Machine-learning estimates, not calculations

compound & system & theory & remark & +5/+4 ionization level above the VBM [eV] \\
\hline
B1 MgO & chromium atom at an interstitial site beside titanium on the magnesium site & ML-predicted HSE06 & shallow levels aren't counted & 1.09 \\